Machine-learning estimates, not calculations

We ran ML-r²SCAN+rVV10 on the rhombohedral Bi$_{2}$Te$_{2}$Se (0001)/rhombohedral SnSb$_{2}$Te$_{4}$ (0001) interface and found that its work per unit area to separate the interface into two free surfaces is 0.3 J m⁻². We ran ML-r²SCAN+rVV10 on the cubic vanadium nitride (100)/rhombohedral RbLuO$_{2}$ (0001) interface (remark: this method failed a lab check: work of separation) and found that its work per unit area to separate the interface into two free surfaces is 0.4 J m⁻². When lead (001) on top of rutile-structured iridium oxide (101) is calculated with ML-r²SCAN+rVV10 (remark: this method has passed no lab check, and failed one on pairs that react), the reversible work per unit area to separate the interface into two free surfaces is 1.7 J m⁻². We ran ML-r²SCAN+rVV10 on the antifluorite dirhodium phosphide (100)/B1 magnesium oxide (100) interface (remark: this method failed a lab check: work of separation) and found that its work per unit area to separate the interface into two free surfaces is 1.4 J m⁻². We ran ML-r²SCAN+rVV10 on the orthorhombic platinum silicide (100)/tetragonal InGaAs$_{2}$ (100) [zincblende (110)] interface (remark: this method failed a lab check: work of separation) and found that its work per unit area to separate the interface into two free surfaces is 1.9 J m⁻². We ran ML-r²SCAN+rVV10 on the monoclinic molybdenum dioxide (010)/wurtzite-derived Zn$_{2}$PN$_{3}$ (100) interface (remark: this method failed a lab check: work of separation) and found that its work per unit area to separate the interface into two free surfaces is 0.8 J m⁻². When Fm-3m HfN(100) on Pna21 MgSiN2(100) is calculated with ML-r²SCAN+rVV10 (remark: this method failed a lab check: work of separation), the work per unit area to separate the interface into two free surfaces is 2.2 J m⁻². When the tetragonal pentatantalum trisilicide (110)/D8m pentatungsten trisilicide (110) interface is calculated with ML-r²SCAN+rVV10, the work per unit area to separate the interface into two free surfaces is 5.7 J m⁻². We ran ML-r²SCAN+rVV10 on the cubic lanthanum hexaboride (111)/cubic cobalt aluminate (111) interface (remark: this method failed a lab check: work of separation) and found that its work per unit area to separate the interface into two free surfaces is 1.3 J m⁻². When lanthanum (001) on top of titanium dioxide (101) (rutile type) is calculated with ML-r²SCAN+rVV10 (remark: this method failed a lab check: a work of adhesion's change between two substrates), the reversible work per unit area to separate the interface into two free surfaces is 2.2 J m⁻². We ran ML-r²SCAN+rVV10 on the rhombohedral B$_{13}$C$_{2}$ (01$\bar{1}$5)/monoclinic Ir$_{4}$Si$_{5}$ (001) interface and found that its work per unit area to separate the interface into two free surfaces is 2.9 J m⁻². We ran ML-r²SCAN+rVV10 on I4/mmm TaNi2(110) on Fm-3m Na2O(110) (remark: this method failed a lab check: work of separation) and found that its work per unit area to separate the interface into two free surfaces is 2.2 J m⁻². When the orthorhombic copper diselenide (001)/orthorhombic strontium carbonate (001) interface is calculated with ML-r²SCAN+rVV10 (remark: this method failed a lab check: work of separation), the work per unit area to separate the interface into two free surfaces is 0.4 J m⁻². We ran ML-r²SCAN+rVV10 on the hexagonal Ta$_{5}$N$_{6}$ (0001)/rhombohedral nickel carbide (01$\bar{1}$2) interface and found that its work per unit area to separate the interface into two free surfaces is 4.1 J m⁻². When CuPd (110) on top of germanium dioxide (101) (rutile type) is calculated with ML-r²SCAN+rVV10 (remark: this method failed a lab check: a work of adhesion's change between two substrates), the reversible work per unit area to separate the interface into two free surfaces is 1.6 J m⁻². When the cubic indium antimonide (110)/cubic perovskite rubidium calcium fluoride (110) interface is calculated with ML-r²SCAN+rVV10, the work per unit area to separate the interface into two free surfaces is 0.7 J m⁻².